Estimated by a model fitted to DFT

Gd2BiO2(001) deposited on Ge(110) was studied in estimated r²SCAN+rVV10 (remark: this method failed a lab check: work of separation), where its W_sep equals 2.3 J/m².
Within estimated r²SCAN+rVV10, ScRh3(111) deposited on NiSi2(110) is found to have a W_sep of 4 J/m².
Within estimated r²SCAN+rVV10, ilmenite-type CaSnO3(01-12) deposited on Pr2O2Se(01-11) is found to have a W_sep of 1.2 J/m².
Within estimated r²SCAN+rVV10, Ge2Sb2Te5(0001) deposited on GdVO4(100) is found to have a W_sep of 0.3 J/m².
Mg2Ge(110) deposited on CuInTe2(001) was studied in estimated r²SCAN+rVV10, where its W_sep equals 1.1 J/m².
Within estimated r²SCAN+rVV10, Cr(111) deposited on SrCuAs(0001) (remark: this method failed a lab check: work of separation) is found to have a W_sep of 1.7 J/m².
Within estimated r²SCAN+rVV10, HgF2(110) deposited on Rb2HgO2(001) is found to have a W_sep of 0.5 J/m².
PrOCl(001) deposited on BP(100) was studied in estimated r²SCAN+rVV10, where its W_sep equals 0.3 J/m².
Within estimated r²SCAN+rVV10, the WB(110) (α-MoB structure)/Bi(0001) interface (remark: this method has passed no lab check, and failed one on pairs that react) is found to have a W_sep of 1 J/m².
MoGe2(001) deposited on Rb2PtCl6(111) was studied in estimated r²SCAN+rVV10 (remark: this method failed a lab check: work of separation), where its W_sep equals 0.9 J/m².
Within estimated r²SCAN+rVV10, YB4(100) deposited on Ac(111) is found to have a W_sep of 2.7 J/m².
Within estimated r²SCAN+rVV10, MoGe2(001) deposited on Li3Sb(110) (remark: this method failed a lab check: work of separation) is found to have a W_sep of 1.9 J/m².
Within estimated r²SCAN+rVV10, PtSn2(110) deposited on SnO2(110) (remark: this method failed a lab check: work of separation) is found to have a W_sep of 1 J/m².
WSi2(001) deposited on Ta2Ni(101) was studied in estimated r²SCAN+rVV10, where its W_sep equals 5.2 J/m².
the Li3PO4(110) (lithiophosphate structure)/Ag(111) interface was studied in estimated r²SCAN+rVV10 (remark: this method failed a lab check: a work of adhesion's change between two substrates), where its W_sep equals 0.5 J/m².
InP(110) deposited on AlAs(110) was studied in estimated r²SCAN+rVV10, where its W_sep equals 1.9 J/m².